# Approximate values from a learned model for materials that may not exist

When Zr2Co2Cu [Immm] is calculated with ML-r²SCAN, quasi-harmonic to first order, the r2SCAN-calculated average linear thermal expansivity at T = 300 K is 9.8 10⁻⁶/K.
When CaZn15O16 (calcium zinc oxide) [Cmmm, orthorhombic] is calculated with ML-r²SCAN, quasi-harmonic to first order, the r2SCAN-calculated average linear thermal expansivity at T = 300 K is 11.0 10⁻⁶/K.
We ran ML-r²SCAN, quasi-harmonic to first order on Ce2Mn2C3 (cerium manganese carbide) [C2/m, monoclinic] and found that its r2SCAN-calculated average linear thermal expansivity at T = 300 K is 8.2 10⁻⁶/K.
When Cr3NiB12Pd [P3m1, trigonal] is calculated with ML-r2SCAN meta-GGA, the average linear thermal expansion coefficient at 300 K is 6.1 10⁻⁶/K.
We ran ML-r²SCAN+rVV10, quasi-harmonic to first order on In7Te10 (indium telluride) [R32, rhombohedral] and found that its r2SCAN-calculated average linear thermal expansivity at T = 300 K is 8.4 10⁻⁶/K.
When Ga10Ge2O19 [P21/m, monoclinic] is calculated with ML-r²SCAN, quasi-harmonic to first order, the r2SCAN-calculated average linear thermal expansivity at T = 300 K is 4.1 10⁻⁶/K.
When SrGd2O4 (strontium gadolinium oxide) [Immm, orthorhombic] is calculated with ML-r2SCAN meta-GGA, the average linear thermal expansion coefficient at 300 K is 10.6 10⁻⁶/K.
We ran ML-r²SCAN+rVV10, quasi-harmonic to first order on Ag2CaGeTe4 [I-4, tetragonal] and found that its r2SCAN-calculated average linear thermal expansivity at T = 300 K is 5.9 10⁻⁶/K.